Machine-learning estimates, not calculations

formula & method & remark & work of separation [J m-2] \\
\hline
NaI(110) on top of Bi$_{2}$Sn$_{2}$O$_{7}$(110) & surrogate r²SCAN+rVV10 & - & 0.3 \\
I4/mcm CuAl2(101) on Cmcm HfGe2(010) & surrogate r²SCAN+rVV10 & - & 2.3 \\
Co$_{2}$MnSi(110) on top of Hf$_{2}$Si(001) & surrogate r²SCAN+rVV10 & - & 4.1 \\
InAs(100) on top of cubic CdS(110) & surrogate r²SCAN+rVV10 & - & 0.7 \\
Fm-3m RbCl(110) on Fm-3m CeO2(111) & surrogate r²SCAN+rVV10 & - & 0.3 \\
KHoS$_{2}$(0001) on top of K$_{2}$PdCl$_{4}$(100) & surrogate r²SCAN+rVV10 & - & 0.8 \\
Fdd2 Y3Ge5(001) on P63/mmc WSe2(0001) & surrogate r²SCAN+rVV10 & this method failed a lab check: work of separation & 0.4 \\
Ti$_{2}$AlN(0001) on top of Ca$_{3}$V$_{2}$O$_{8}$(11$\bar{2}$) & surrogate r²SCAN+rVV10 & this method failed a lab check: work of separation & 2.6 \\
CrB$_{4}$(100) on top of NbIr$_{3}$(110) & surrogate r²SCAN+rVV10 & - & 5 \\
I4/mcm Hf2Si(211) on R3m InSe(0001) & surrogate r²SCAN+rVV10 & this method failed a lab check: work of separation & 1.3 \\
R-3m As(0001) on Cmcm TaB(010) & surrogate r²SCAN+rVV10 & - & 2.9 \\
WC(10$\bar{1}$0) on top of orthorhombic SrZrO$_{3}$(010) & surrogate r²SCAN+rVV10 & this method failed a lab check: work of separation & 1.5 \\